Estimates for ideal, clean interfaces

ML-predicted r2SCAN+rVV10 run on I4/mcm Hf2Si(101) on P-6m2 GaSe(0001) (remark: this method failed a lab check: work of separation) finished: work of separation = 0.85 J/m²
ML-predicted r2SCAN+rVV10 run on I-4 Zr3Te(100) on top of C2/c Ba2ZnO3(001) (remark: this method failed a lab check: work of separation) finished: work of separation = 2.04 J/m²
ML-predicted r2SCAN+rVV10 run on P63/mmc Lu(10-11) on top of I-42m Cu2CdGeTe4(001) (remark: this method failed a lab check: work of separation) finished: work of separation = 2.47 J/m²
ML-predicted r2SCAN+rVV10 run on Fm-3m Ag(111) on top of I-4 Zr3Te(100) finished: work of separation = 2.01 J/m²
ML-predicted r2SCAN+rVV10 run on P63mc Ru7B3(10-10) on top of P-3m1 Ta2C(10-10) finished: work of separation = 6.03 J/m²
ML-predicted r2SCAN+rVV10 run on P63/mmc Ti2GaN(10-11) on top of P6/mmm AlB2(0001) finished: work of separation = 3.79 J/m²
ML-predicted r2SCAN+rVV10 run on Pm-3m TaIr3(100) on top of Im-3m Ta(111) finished: work of separation = 5.68 J/m²
ML-predicted r2SCAN+rVV10 run on P63/mmc Mg(0001) on top of I-42m Ag2ZnSnS4(103) (remark: this method failed a lab check: work of separation) finished: work of separation = 1.37 J/m²
ML-predicted r2SCAN+rVV10 run on P63/mmc Sr(10-10) on top of Fm-3m CoSi2(110) finished: work of separation = 2.29 J/m²
ML-predicted r2SCAN+rVV10 run on P-62m SrP(10-10) on top of Pm-3m CsAu(110) finished: work of separation = 0.71 J/m²
ML-predicted r2SCAN+rVV10 run on Bi(0001) in contact with CaTiO3(001) (remark: this method failed a lab check: a work of adhesion's change between two substrates) finished: work of separation = 0.35 J/m²
ML-predicted r2SCAN+rVV10 run on I-42d MgGeAs2(110) on top of P63/m Si3N4(11-20) finished: work of separation = 1.82 J/m²
ML-predicted r2SCAN+rVV10 run on Fddd Sc2S3(001) on top of Pn-3m Cu2O(110) finished: work of separation = 1.61 J/m²
ML-predicted r2SCAN+rVV10 run on Fd-3m MgAl2O4(110) on Fm-3m SnTe(110) finished: work of separation = 0.56 J/m²
ML-predicted r2SCAN+rVV10 run on La(111) in contact with Y-terminated YB2(11−21) (remark: this method has passed no lab check, and failed one on pairs that react) finished: work of separation = 1.83 J/m²
ML-predicted r2SCAN+rVV10 run on P-6m2 WC(10-11) on top of Pbam Bi2Al4O9(010) (remark: this method failed a lab check: work of separation) finished: work of separation = 1.62 J/m²